Output of a DFT surrogate for possibly hypothetical materials (not calculations)

two-layer HfSe3 by ML-r2SCAN+rVV10 (remark: this method failed a lab check) -> energy per unit area required to separate the layers 0.339 J m-2
two-layer CaHBr by ML-r2SCAN+rVV10 (remark: this method failed a lab check) -> energy per unit area required to separate the layers 0.278 J m-2
two-layer Mn2SbTe2 by ML-r2SCAN+rVV10 (remark: this method failed a lab check) -> energy per unit area required to separate the layers 0.441 J m-2
two-layer Sb2TeSe2 by ML-r2SCAN+rVV10 (remark: this method failed a lab check) -> energy per unit area required to separate the layers 0.311 J m-2
two-layer PdBr2 by ML-r2SCAN+rVV10 (remark: this method failed a lab check) -> energy per unit area required to separate the layers 0.262 J m-2
bilayer TcF3 by ML-r2SCAN+rVV10 (remark: this method failed a lab check) -> energy per unit area required to separate the layers 0.329 J m-2
bilayer GeTe2 by ML-r2SCAN+rVV10 (remark: this method failed a lab check) -> energy per unit area required to separate the layers 0.334 J m-2
bilayer Nb2CuSe4 by ML-r2SCAN+rVV10 (remark: this method failed a lab check) -> energy per unit area required to separate the layers 0.402 J m-2
two-layer Sb2Se2S by ML-r2SCAN+rVV10 (remark: this method failed a lab check) -> energy per unit area required to separate the layers 0.297 J m-2
two-layer TaFeTe3 by ML-r2SCAN+rVV10 (remark: this method failed a lab check) -> energy per unit area required to separate the layers 0.334 J m-2
two-layer Ta3GeTe6 by ML-r2SCAN+rVV10 (remark: this method failed a lab check) -> energy per unit area required to separate the layers 0.364 J m-2
two-layer Ni3Br8 by ML-r2SCAN+rVV10 (remark: this method failed a lab check) -> energy per unit area required to separate the layers 0.250 J m-2
two-layer AlPdTe3 by ML-r2SCAN+rVV10 (remark: this method failed a lab check) -> energy per unit area required to separate the layers 0.369 J m-2
two-layer GeO by ML-r2SCAN+rVV10 (remark: this method failed a lab check) -> energy per unit area required to separate the layers 0.439 J m-2
bilayer Ni2PTe2 by ML-r2SCAN+rVV10 (remark: this method failed a lab check) -> energy per unit area required to separate the layers 0.361 J m-2
bilayer CdHTe3 by ML-r2SCAN+rVV10 (remark: this method failed a lab check) -> energy per unit area required to separate the layers 0.311 J m-2